Estimated by a model fitted to DFT

Formula & Functional & Remark & Result \\
\hline
CaNb2O4(010) covered by TmAu(111) & ML-estimated r2SCAN+rVV10 & this method failed a lab check: work of separation & work of separation per unit area 1.6 J m⁻² \\
SrSn(111) covered by Cr(100) & ML-estimated r2SCAN+rVV10 & - & work of separation per unit area 1.6 J m⁻² \\
Re(0001) on a corundum-structured Ga2O3(11−20) substrate & ML-estimated r2SCAN+rVV10 & this method failed a lab check: a work of adhesion's change between two substrates & interface separation energy 2 J m⁻² \\
F-43m CdSe(110) on Pnnm RuSb2(110) & ML-estimated r2SCAN+rVV10 & - & work of separation per unit area 0.5 J m⁻² \\
ErAs(100) covered by CuTe(001) & ML-estimated r2SCAN+rVV10 & - & work of separation per unit area 0.5 J m⁻² \\
LuN(100) covered by tetragonal MoO2(001) & ML-estimated r2SCAN+rVV10 & this method failed a lab check: work of separation & work of separation per unit area 2.1 J m⁻² \\
I4/mmm TiGa3(101) on Pmmn RuB2(001) & ML-estimated r2SCAN+rVV10 & - & work of separation per unit area 3.9 J m⁻² \\
Pm-3m MgAu(110) on R-3m SrZrN2(10-14) & ML-estimated r2SCAN+rVV10 & this method failed a lab check: work of separation & work of separation per unit area 1.1 J m⁻² \\